Surrogate-model predictions for real and hypothetical materials (not first-principles results):

Calculations on nitrogen substituting for selenium in rhombohedral ordered ZnSe₀.₅S₀.₅ (R3m, No. 160) with ML-r2SCAN with HSE06 band edges (remark: further charges may be stable) yield a charge-state transition level (0/-1) referenced to the VBM of 0.10 eV.
With ML-r2SCAN+rVV10, we obtain for the graphite–ML MoTe₂ interface a work of separation without relaxation of 0.33 J/m2.
With ML-DFT-r2SCAN, we obtain for Co with F in solid solution (550 K) a Gibbs energy of GB segregation of -1.30 eV.
With ML-r2SCAN+rVV10, we obtain for amorphous Sn33In31Al23Zn13 oxide (remark: a learned potential made the glass) a ΔE_form of -2.06 eV per atom.